Machine-learning estimates, not calculations

We ran surrogate r2SCAN+rVV10 on P21/c SrNb2O6(010) on P4/nmm CaHBr(001) and found that its work of separation is 0.4 J/m².